Surrogate-model predictions (not first-principles results):

Ga$_4$Sb$_2$SiTe (I-42m, tetragonal), (110) facet / ML-RPBE / RPBE ΔE$_{ads}$(*H) 0.05 eV
amorphous Fe$_{66}$Co$_{27}$Nb$_7$ / ML-DFT-r2SCAN (remark: a learned potential made the glass) / formation energy relative to the pure elements 0.09 eV/atom
amorphous W$_{52}$Mo$_{48}$ / ML-DFT-r2SCAN (remark: a learned potential made the glass; the modulus is about 15% above a fully relaxed glass's) / Young's modulus of elasticity 201 GPa
amorphous As$_{53}$Si$_{37}$Ge$_{10}$ / ML-r²SCAN+rVV10 (remark: a learned potential made the glass) / formation energy relative to the pure elements 0.01 eV/atom
Al$_6$Ca$_5$O$_{24}$V$_4$ (I4$_1$22, tetragonal), (001) facet, from the bulk band edges / ML-DFT-r2SCAN / ionization energy 6.85 eV
Mo (Im-3m), dilute Pd solute / ML-DFT-r2SCAN / enthalpy of solution from the pure element 0.95 eV
amorphous Hf$_{0.45}$Al$_{0.33}$Si$_{0.22}$O$_x$N$_y$ (N/(N+O) = 0.14) / ML-r²SCAN with HSE06's shift (remark: a learned potential made the glass; this method failed a lab check) / predicted Tauc-plot optical bandgap 4.70 eV
Ga$_2$N$_4$SnZn (Pmn2$_1$, orthorhombic) / ML-DFT-r2SCAN / B$_0$ 173 GPa
C$_3$La$_3$Sc (Amm2, orthorhombic), (010) facet / ML-DFT (LDA) / WF 2.61 eV
BaTiSi$_3$O$_9$(0001) [P-6c2] grown on CrCl$_3$(0001) [R-3] / ML-r²SCAN+rVV10 (remark: this method failed a lab check) / work of separation W$_{sep}$ 0.24 J/m2
Ce$_2$GeN$_4$ (Fd-3m, cubic) / ML-DFT-HSE06 / predicted energy band gap 1.48 eV
GaInNiO$_4$ (P3m1, trigonal) / ML-r²SCAN+U / elastic shear modulus 64 GPa
Bi2AuSnSe4 (I-42m) / ML-r²SCAN+rVV10 / bare plasma frequency ω$_{pl}$ 3.31 eV
TaB(010) [Cmcm]/BeO(10-10) [P6$_3$mc] contact / ML-r²SCAN+rVV10 with HSE06 band edges (remark: this method failed a lab check) / φ$_{Bn}$ 4.58 eV
amorphous Al43B57 / ML-DFT-r2SCAN (remark: a learned potential made the glass) / formation energy relative to the pure elements -0.05 eV/atom
MnNd$_2$O$_4$ (I4$_1$/acd, tetragonal), interstitial neodymium diffusion, ion charge: 2, path: the easiest / ML-HSE06 on a learned potential's paths / migration barrier 1.38 eV
Si$_{1-x}$Ge$_x$ (x = 0.53125)/Ge interface on a (110) Si substrate / ML-HSE06 with spin–orbit coupling (remark: this method failed a lab check) / conduction-band offset (Ge minus Si$_{0.46875}$Ge$_{0.53125}$) 0.02 eV
Lu3Be on amorphous ZrO2 / ML-DFT-r2SCAN (remark: a learned potential made the glass; this method failed a lab check) / effective metal work function 3.59 eV
amorphous Fe50Zr50 oxide / ML-r²SCAN+rVV10 (remark: a learned potential made the glass) / formation energy relative to the pure elements -3.02 eV/atom
amorphous Sc$_{0.36}$Si$_{0.35}$Al$_{0.29}$O$_x$N$_y$ (N/(N+O) = 0.2) / ML-DFT-r2SCAN (remark: a learned potential made the glass) / predicted band gap E$_g$ including band-tail states 3.30 eV
Ca6C2Te3Ag (C2/m) / ML-DFT-HSE06 / predicted energy band gap 0.00 eV
BaMg$_2$O$_7$Si$_2$ (Cmcm, orthorhombic) / ML-r²SCAN+rVV10 / electron effective mass 0.46 m₀
Rb3VCl6 (C2/c) / ML-r²SCAN+U+rVV10 / electron effective mass 26.4 m₀
PbTi$_x$Ge$_{1-x}$O$_3$ (x = 0.25)/Y$_{0.5}$Bi$_{0.5}$Al$_{0.25}$Sc$_{0.75}$O$_3$ interface on a (001) LaSc$_{0.5}$In$_{0.5}$O$_3$ substrate / an ML model of a dielectric-dependent hybrid with spin–orbit coupling (remark: this method failed a lab check) / conduction-band offset (Y$_{0.5}$Bi$_{0.5}$Al$_{0.25}$Sc$_{0.75}$O$_3$ minus PbTi$_{0.25}$Ge$_{0.75}$O$_3$) 1.58 eV
La$_3$O$_7$Y (Cmcm, orthorhombic) / ML-r²SCAN+rVV10 / B$_0$ 125 GPa
Sb2Se5 (P21/c) / ML-DFT-r2SCAN / elastic shear modulus 6.9 GPa
Ag$_3$Br$_7$Pb$_2$ (C2, monoclinic) / ML-DFT-r2SCAN / ε$_∞$ (r2SCAN) 5.16
In$_{0.9375}$Ga$_{0.0625}$As$_{0.9375}$Sb$_{0.0625}$/Al$_x$Ga$_{1-x}$Sb (x = 0.0625) interface on a (001) InP substrate / ML-HSE06 with spin–orbit coupling (remark: this method failed a lab check) / conduction-band offset (Al$_{0.0625}$Ga$_{0.9375}$Sb minus In$_{0.9375}$Ga$_{0.0625}$As$_{0.9375}$Sb$_{0.0625}$) 1.04 eV
ordered MgSe$_{0.2}$S$_{0.8}$ (I4/mmm, tetragonal), fluorine at the selenium position (F$_\text{Se}$), Δμ at the growth limit of lowest defect ΔH$_f$ / ML-r²SCAN with HSE06 band edges (remark: further charges may be stable) / formation energy (E$_F$ = E$_g$/2) 0.24 eV
2L-NiI$_2$O$_8$ / ML-r²SCAN+rVV10 (remark: this method failed a lab check) / ideal work of separation 0.502 J/m2
NbC(100)/1L-MoSe$_2$ / ML-r²SCAN+rVV10 with HSE06 band edges (remark: this method failed a lab check) / φ$_{Bn}$ 0.30 eV
Ru$_2$Sc (P6$_2$22, hexagonal), (11-21) facet / ML-DFT-r2SCAN / surface energy per unit area 2.23 J/m2